Values estimated by a neural network for materials that may not exist (not first-principles results)

Al3 Hf1 Mo1 Nb1 Si3 in Fdd2 / ML-DFT-r2SCAN / shear modulus: 109 GPa
Ge4AsS7 in P-3m1 / ML-r2SCAN+rVV10 / shear modulus: 22 GPa
C2 Hf1 Nb3 Sn2 in P3m1 / ML-DFT-r2SCAN / shear modulus: 81 GPa
K8MnBi4Ac3O16(OH)4 in P1 / ML-DFT-r2SCAN / shear modulus: 18 GPa
Mg3 Sb1 Zn8 in P3m1 / ML-DFT-r2SCAN / shear modulus: 30 GPa
Cu3 O6 W1 in Ia-3 / ML-r2SCAN+U / shear modulus: 62 GPa
N2 Se2 Te1 in P1 / ML-DFT-r2SCAN / shear modulus: 5 GPa
MnFe15Co2SiNi in P-3m1 / ML-DFT-r2SCAN / shear modulus: 83 GPa